Predictions of a model fitted to DFT for possibly hypothetical materials (not simulated directly).

ML-HSE run on Ba₃Zr₂In₃N₃ (space group Cm) finished: predicted band gap = 0.00 eV
ML-r2SCAN and r2SCAN+rVV10 run on BaSrMgAsP (space group Cmc21) finished: static permittivity = 15.0
ML-r2SCAN with HSE06 band edges run on ErZn₁₂/InAlP₂(001) stack (remark: this method failed a lab check; 4f levels left out) finished: electron barrier = 0.95 eV
ML-HSE run on RbAu2BO3 (space group Pmmn), F on O's site (remark: further charges may be stable) finished: transition level above valence band (0/-1) = 1.41 eV
ML-r2SCAN with HSE06's shift run on amorphous Pt65Mg18Zr17 oxide (remark: a learned potential made the glass; this method failed a lab check) finished: predicted Tauc gap = 3.83 eV
ML-HSE run on Ti₃GeO₈ (space group C222), Hᵢ center (remark: further charges may be stable) finished: transition level above valence band (+1/0) = 3.77 eV
ML-r²SCAN run on HfTa in contact with alumina (remark: a learned potential made the glass; this method failed a lab check) finished: effective work function = 3.69 eV
ML-r2SCAN+rVV10 run on amorphous silicon aluminum oxynitride (Si₀.₉₆Al₀.₀₄O₀.₁₆₅N₁.₂₁) (remark: a learned potential made the glass) finished: formation energy = -1.27 eV/atom
ML-r²SCAN run on LiSi₂Ag (space group Fm3̄m) finished: predicted band gap = 0.00 eV
ML-r2SCAN+rVV10 with HSE06 band edges run on hexagonal Al₅C₃N(0001) with a hexagonal strontium(0001) overlayer (remark: this method failed a lab check) finished: electron barrier = 0.24 eV
ML-r2SCAN+rVV10 with HSE06 band edges run on monolayer ZrS3 on NbN(100) (remark: this method failed a lab check) finished: electron barrier = 0.16 eV
ML-r2SCAN+rVV10 with HSE06 band edges run on lanthanum aluminate (101̄0) (rhombohedral perovskite type) with a rhodium(001) overlayer finished: electron barrier = 2.40 eV